Estimates from a network trained on simulations for real and hypothetical materials (not simulated directly):

| Formula | Symmetry | Case | Method | Remark | Result |
|---|---|---|---|---|---|
| Fe2Ir3 | P-1, triclinic | - | ML-r2SCAN, quasi-harmonic to first order | - | direction-averaged linear expansion coefficient α_L(300 K) computed with the r2SCAN functional 8.3 ppm/K |
| Zr3BN5 | P2/m, monoclinic | - | ML-DFT (r2SCAN) | - | shear modulus μ 104 GPa |
| Mn in Al at 800 K | - | - | ML-DFT (r2SCAN) | - | grain-boundary segregation free energy ΔG_seg -0.09 eV |
| Y3Cu3AlFe2 | Cmc2_1, orthorhombic | - | ML-DFT (r2SCAN) | - | bulk modulus B_0 84 GPa |
| solid solution of nitrogen in ruthenium at a temperature of 900 K | - | - | ML-DFT (r2SCAN) | - | grain-boundary segregation free energy ΔG_seg -1.08 eV |
| Sr3Ag4Si4 | Immm, orthorhombic | - | ML-DFT (r2SCAN) | - | bulk modulus B_0 64 GPa |
| a-Hf0.8Pr0.2O1.9/monolayer MoTe2 interface | - | - | ML-r2SCAN with hybrid band edges | a learned potential made the glass; this method failed a lab check; 4f levels left out | CBO (Hf0.8Pr0.2O1.9 − MoTe2) 2.17 eV |
| K(TeO3)Cl | P2_1/c, monoclinic | - | ML-r2SCAN and r2SCAN+rVV10 | - | static relative permittivity 7.0 |
| Ba3CaCo4Tc2O15 | I-4 | temperature: 300 | ML-DFT (r2SCAN) | - | direction-averaged phonon thermal conductivity of the isotopically pure crystal at 300 K from the Boltzmann transport equation with r2SCAN 1.20 W m⁻¹ K⁻¹ |
| Ti3Ga2PtO11 | P1, triclinic | - | ML-DFT (r2SCAN) | - | effective mass of a hole (m*_h) 4.6 m_e |
| ZrPdZn4 | P6/mmm, hexagonal | - | ML-DFT (r2SCAN) | - | estimated VBM–CBM gap 0.00 eV |
| (010)-oriented Ba2AlSn3 surface | Cm, monoclinic | - | ML-DFT (r2SCAN) | - | electron work function 3.31 eV |
| Hf3TiC4 | Pm-3m | - | ML-DFT-PBEsol | - | shear modulus μ 191 GPa |
| BaPbO3 (barium metaplumbate) | I4/mcm, tetragonal | point defect Ba_i | ML-hybrid DFT (HSE06) | further charges may be stable | (+/0) donor level above the valence band 0.91 eV |
| (111)-oriented Rh7Ge surface | Fm-3m, cubic | - | ML-DFT (r2SCAN) | - | DFT-r2SCAN NH3 adsorption energy -0.99 eV |
| ErGa3–AlN(000-1) interface | - | - | ML-r2SCAN with HSE06 band edges | this method failed a lab check; 4f levels left out | n-type Schottky barrier height 2.40 eV |
| (22-1)-oriented Cs10Y2Cr3F25 surface | Cm, monoclinic | from the bulk band edges | ML-r2SCAN+U | - | ionization energy 5.14 eV |
| CdZrN2 | R-3m, rhombohedral | - | ML-r2SCANh | - | enthalpy of formation -0.92 eV per atom |
| amorphous lanthanum niobium zirconium oxide (Nb/(La+Nb+Zr) = 0.43, Zr/(La+Nb+Zr) = 0.08) | - | - | ML-r2SCAN with HSE06's shift | a learned potential made the glass; this method failed a lab check | estimated optical band gap (Tauc) 4.67 eV |
| KY5Se8 | C2/m | - | ML-r2SCAN+rVV10 | - | bulk modulus B_0 37.3 GPa |
| AlSF | P4/nmm, tetragonal | neutral point defect V_Al, Al-rich conditions | ML-DFT (r2SCAN) | - | E_f 6.71 eV |
| Sr2Si5N8 | Cc, monoclinic | temperature: 300 K | ML-DFT (r2SCAN) | - | κ_L (isotopically pure) 9.4 W m⁻¹ K⁻¹ |
| ScIn | P4/mmm | (221) surface | ML-r2SCAN+rVV10 | - | electron work function 3.79 eV |
| BaTi0.75Sn0.25O3/Na0.5K0.5TaO3 heterojunction on PbSnO3(001) | - | - | an ML model of a dielectric-dependent hybrid + SOC | this method failed a lab check | CBO (K0.5Na0.5TaO3 − BaSn0.25Ti0.75O3) 0.27 eV |